{"compound": "zinc platinum oxide Zn2Pt3O8", "space_group": "No. 12", "method": "an ML model of an optimally tuned hybrid with spin-orbit coupling", "predicted E_gap [eV]": 3.0}
{"compound": "titanium aluminum germanide TiAlGe2", "space_group": "No. 123", "system": "(113) surface plane", "method": "ML-r2SCAN", "WF [eV]": 4.3}
{"compound": "Ca2Ta2S7", "space_group": "C2/m", "method": "ML-r2SCAN", "bulk modulus [GPa]": 33}
{"compound": "lanthanum cadmium tungsten oxide LaCdWO4", "space_group": "No. 71", "method": "ML-r2SCAN+U", "formation energy from the elements [eV atom⁻¹]": -2.4}
{"compound": "Cu2SnBSe4", "space_group": "No. 44", "method": "ML-PBEsol", "modulus of elasticity in shear [GPa]": 25}
{"compound": "non-crystalline Si0.84Ta0.08Ti0.08O1.69N0.23", "method": "an ML model of a learned potential", "density (d) [g cm⁻³]": 2.8}
{"compound": "titanium cobalt tin antimonide Ti4Co4SnSb3", "space_group": "No. 215", "system": "neutral missing Sb atom (v_Sb), under antimony-rich conditions", "method": "ML-r2SCAN", "formation energy [eV]": 4.6}
{"compound": "Sr3SnO4", "space_group": "Cm", "system": "(001) surface", "method": "ML-r2SCAN+U", "valence band maximum below the vacuum level [eV]": 4.2}
{"compound": "Ca (111) on a pseudobrookite-type Ta3N5 (110) substrate", "method": "ML-r2SCAN+rVV10", "remark": "this method failed a lab check", "separation work [J/m2]": 1.9}
{"compound": "Mg4PtO6", "space_group": "R-3c", "system": "Mg migration by the vacancy mechanism, path: the easiest", "method": "ML-r2SCAN on a learned potential's paths", "activation energy for migration [eV]": 1.1}
{"compound": "BaTiO3/Sr0.5Ca0.5Sn0.25Ti0.75O3 on SrTiO3(001)", "method": "an ML model of a dielectric-dependent hybrid+SOC", "remark": "this method failed a lab check", "valence band step from Sr0.5Ca0.5Sn0.25Ti0.75O3 to BaTiO3 [eV]": 0.5}
{"compound": "(10-11)-oriented intermetallic Sr2Pt3Sn surface", "space_group": "No. 166", "method": "ML-r2SCAN", "WF [eV]": 2.5}
{"compound": "scandium vanadium telluride Sc2VTe4", "space_group": "No. 8", "system": "(001) surface plane", "method": "ML-r2SCAN+rVV10", "surface energy per unit area [J/m2]": 0.6}
{"compound": "calcium magnesium tin sulfide CaMgSnS4", "space_group": "No. 62", "method": "ML-r2SCAN", "bulk modulus [GPa]": 49}
{"compound": "As4P3", "space_group": "No. 166", "method": "ML-r2SCAN+rVV10", "Drude plasma frequency [eV]": 3.6}
{"compound": "titanium boride Ti3B2", "space_group": "No. 127", "system": "(210) surface plane", "method": "ML-r2SCAN", "WF [eV]": 3.9}